{"formula": "Ca3AlP3", "sg": "Pnna, #52", "case": "(001) face", "xc": "ML-r2SCAN", "specific surface energy [J m⁻²]": 0.65}
{"formula": "Zr2AsTe", "sg": "P63/mmc, #194", "case": "(10-11) face", "xc": "ML-r2SCAN", "specific surface energy [J m⁻²]": 1.02}